Formula  Symmetry  Case  Functional  Remark  Result
CeMgTc  Pmmn, No. 59  Mg and Tc on each other's sites, charge: 0  ML-r²SCAN  -  formation energy of a close antisite pair 0.94 eV
CoHfIrPd3Sc4  P2_1/m, No. 11  -  ML-r²SCAN  -  formation energy from the elements -0.80 eV per atom
bcc aluminum  -  dilute Ge solute  ML-r²SCAN  -  solution enthalpy referenced to the pure solute element 0.71 eV
TiN(001) on a wurtzite-type GaN(11−20) substrate  -  -  ML-r2SCAN+rVV10  this method failed a lab check  work of separation W_sep 1.28 J/m²
CaGd2O4  Pnma, No. 62  -  ML-r²SCAN  -  κL (avg., isotopically pure, 300 K, r2SCAN-BTE) 2.18 W m-1 K-1
ZrNi2Si2 contact on CdTe(001)  -  -  ML-r2SCAN with HSE06 band edges  this method failed a lab check  Ec − EF at the interface 0.56 eV
BrCdSb  R-3, No. 148  temperature: 300  ML-r2SCAN+D4  -  κL (avg., isotopically pure, 300 K, r2SCAN-BTE) 0.87 W m-1 K-1
Fe2Ni13Te  P4/mmm, No. 123  -  ML-r²SCAN  -  shear modulus of elasticity 83 GPa
amorphous Si–Ba–Hf–O (18.4 at.% Si, 17.2 at.% Ba, 3.5 at.% Hf and 60.9 at.% O)  -  -  ML-r2SCAN+rVV10  a learned potential made the glass  Young's modulus of elasticity 56 GPa
AgCl6Rb2Sb  Fm-3m, No. 225  (100)-oriented surface, from the bulk band edges  ML-r2SCAN+rVV10  -  IP 4.47 eV
Se3SnZr  C2/m, No. 12  for T = 300 K  ML-r2SCAN+rVV10  -  κL (isotopically pure) 1.27 W m-1 K-1
Ga0.25Al0.75Sb/Ga0.5625In0.4375As heterojunction on InAs(001)  -  -  ML-HSE06 + spin-orbit coupling  this method failed a lab check  conduction band offset Ec(In0.4375Ga0.5625As) − Ec(Al0.75Ga0.25Sb) -1.26 eV
SnSe(010) [Cmcm]/tetragonal AlInAs2(112) [zincblende (110)] heterostructure  -  -  ML-r2SCAN+rVV10 with HSE06 band edges  -  valence band offset Ev(SnSe) − Ev(AlInAs2) 0.35 eV
amorphous GeSiS (atomic ratio Ge:Si:S = 8:36:56)  -  -  ML-r2SCAN+D3  a learned potential made the glass  formation energy -0.44 eV per atom
cubic Mg2Si(110)/orthorhombic Ag2BaSnSe4(010) heterostructure  -  -  ML-r2SCAN+rVV10 with HSE06 band edges  -  valence band offset Ev(Mg2Si) − Ev(Ag2BaSnSe4) -0.05 eV
Se dissolved in Al at 800 K  -  -  ML-r²SCAN  -  free energy change per solute atom on segregation from the bulk to grain boundaries -0.87 eV
Hf3P3Sb6Sc2Zr4  I4/mmm, No. 139  -  ML-r²SCAN  -  estimated band gap 0.00 eV
KAs2HS6  Pmm2  -  ML-HSE  -  estimated band gap 2.85 eV
Cd2O6TeZn  C2/m, No. 12  (001)-oriented surface, from the bulk band edges  ML-HSE  -  IP 7.28 eV
amorphous Ta–Y–Sr–Al–O–N (22.7 at.% Ta, 9.8 at.% Y, 3.8 at.% Sr, 1.5 at.% Al, 31.1 at.% O and 31.1 at.% N)  -  -  ML-r2SCAN+rVV10  a learned potential made the glass  mass density 7.49 g/cm³
Cs4H5PdAu  P-1  -  ML-HSE  -  estimated band gap 2.13 eV
NaSb0.5Ta0.5O3/Ba0.5Ca0.5Hf0.75Ge0.25O3 heterojunction on SrTiO3(001)  -  -  an ML model of a dielectric-dependent hybrid + spin-orbit coupling  this method failed a lab check  conduction band offset Ec(Ba0.5Ca0.5Hf0.75Ge0.25O3) − Ec(NaTa0.5Sb0.5O3) 1.23 eV
BiO6Sr2Ta  Fm-3m, No. 225  -  ML-r²SCAN  -  clamped-ion permittivity ε∞ computed with the r2SCAN functional 4.89
calcium metavanadate (CaV2O6)  C2/m, No. 12  manganese substitutional on calcium  ML-HSE  further charges may be stable  (+/0) level relative to the valence band maximum 2.22 eV